Approximate values from a learned model for possibly hypothetical materials (not simulated directly):

Within ML-HSE06 hybrid DFT, SrMgSb₂O₇ (I4/mmm) is found to have an estimated E_g of 3.05 eV.
Within ML-r2SCAN+rVV10, amorphous Al49Zr21Ca16Si14 oxynitride with 40% N (remark: a learned potential made the glass) is found to have an E_form of -2.49 eV atom⁻¹.
Within ML-r2SCAN+U, Fe₂W₂O₉ (C2/c) is found to have a hole mass of 5.0 m0.
Within ML-r2SCAN meta-GGA, a neutral niobium monovacancy in Th₃NbGe₅ (Imma) (in the niobium-rich limit) is found to have a formation energy of 1.97 eV.
Within ML-r2SCAN+rVV10 with HSE06 band edges, a sulfur monovacancy in Si₂SeS₃ (Cm) (optimal growth conditions for forming the defect) (remark: further charges may be stable) is found to have a defect formation energy E^f for a mid-gap Fermi level of 1.50 eV.
Within ML-r2SCAN meta-GGA, Fe₃Ir₂Re₃ (P-62m) is found to have a modulus of rigidity of 142 GPa.
SiGe(110) with a Zr₃Au overlayer was studied in ML-r2SCAN with HSE06 band edges (remark: this method failed a lab check), where its n-type SBH equals 0.54 eV.
HfZr₇O₁₆ (Pnna) was studied in ML-PBE0, where its static k value equals 24.9.
Within ML-r2SCAN meta-GGA, amorphous Co73Fe14Nb13 (remark: a learned potential made the glass) is found to have an E_form of 0.08 eV atom⁻¹.
Within ML-r2SCAN on a learned potential's paths, diffusion of interstitial platinum in Mg₂PtSn₂ (C2/m) (path: the easiest) is found to have an E_m of 0.87 eV.
Sr₃Ca₂La₅Mn₅Sb₅O₃₀ (Cm) was studied in ML-HSE06 hybrid DFT, where its ion-clamped dielectric constant equals 4.05.
Within ML-r2SCAN meta-GGA, a neutral strontium monovacancy in Na₂SrCd₂ (I4/mmm) (in the strontium-rich limit) is found to have a formation energy of 1.54 eV.
a (100)-oriented Be₃Al₂Fe₆Ag surface (I4mm) was studied in ML-RPBE, where its hydrogen adsorption energy calculated with the RPBE functional equals -0.49 eV.
β-Al₀.₇₅In₀.₂₅GaO₃/β-Al₁.₅In₀.₂₅Ga₀.₂₅O₃ on a (001) β-AlIn₀.₂₅Ga₀.₇₅O₃ substrate was studied in an ML model of a dielectric-dependent hybrid + SOC (remark: this method failed a lab check), where its barrier height for holes going from β-Al₀.₇₅In₀.₂₅GaO₃ to β-Al₁.₅In₀.₂₅Ga₀.₂₅O₃ equals 0.27 eV.
GaAsSb (Sb fraction 0.875)/GaAsP (P fraction 0.1875) on a (001) GaAs substrate was studied in ML-HSE06 + SOC (remark: this method failed a lab check), where its barrier height for holes going from GaAs₀.₁₂₅Sb₀.₈₇₅ to GaAs₀.₈₁₂₅P₀.₁₈₇₅ equals 1.10 eV.
Within ML-r2SCAN+rVV10 with HSE06 band edges, orthorhombic ScAlN₂(100) [wurtzite (11-20)] contacted by cubic ZrRu(100) (remark: this method failed a lab check) is found to have an n-type SBH of 1.79 eV.
I-4 Cu2ZnSnSe4(100) on P42/mnm SnO2(110) was studied in ML-r2SCAN+rVV10 (remark: this method failed a lab check), where its work per unit area to separate the interface into two free surfaces equals 1.02 J/m^2.
Within ML-r2SCAN+rVV10, Al₇Cr₃Te₁₄ (R-3) is found to have a modulus of rigidity of 16.1 GPa.
A molybdenum monovacancy in Sr₃MoN₄ (Pmn2₁) was studied in ML-r2SCAN with HSE06 band edges (remark: further charges may be stable), where its trap level E_t − E_v (0/-) equals 2.44 eV.
Within ML-r2SCAN+rVV10, P63/mmc AuSn(10-10) on Pcca BiGaO3(010), fit 2 (remark: this method failed a lab check) is found to have a work per unit area to separate the interface into two free surfaces of 0.59 J/m^2.
Within ML-r2SCAN meta-GGA, LiPdF₄ (P2₁/c) is found to have a hole mass of 6.6 m0.
Mn₄Mo₂O₉ (P-1) was studied in ML-HSE06 hybrid DFT, where its ion-clamped dielectric constant equals 6.21.
KRb₂Na₂Np₃O₁₂ (C2) was studied in ML-r2SCAN meta-GGA, where its estimated E_g equals 0.82 eV.
Within ML-r2SCAN, quasi-harmonic to first order, TaGe (Cmcm) is found to have a r2SCAN-calculated average linear thermal expansivity at T = 300 K of 8.8 10⁻⁶/K.